Estimates, from a fitted model

Each compound, then its ML-estimated thermal conductivity [W/(cm K)]
Ba2H4NF5 | 0.012
RbNaO | 0.017
Sb0.85Cl0.15 | 0.022
Ba2TiSnS6 | 0.0049
Cs0.9Rb0.1F | 0.0063
CsAlS2 | 0.015
InSbBi | 0.08
TlYTe2 | 0.010
CsLiW3O10 | 0.019
Cu4MnBi2Se8 | 0.008
AsCrMn | 0.046
Ho0.6Y0.4Br3 | 0.009
Ca5Ga2Sb6 | 0.014
Mg2SnSiP4 | 0.09
Ga4Sn3 | 0.10
Cd0.7Mn0.3Te | 0.017
Ga0.2Ge0.8V4S8 (Imm2, no. 44) | 0.022
SrCa4Al2Sb6 | 0.012
Er2GeTe2Se2 | 0.008
NaCeTe2 | 0.012
Rb2PtSe2 | 0.013
LiGa0.9Al0.1S2 | 0.063
TmSbPt | 0.030
Si3S | 0.15
Nd3Al5O12 | 0.08
CuSbSeO | 0.012
Mg2Zr9Ga2Au4 | 0.11
Mn0.34Cd0.66Te | 0.016
ZnSiPAs | 0.12
NiBiP | 0.19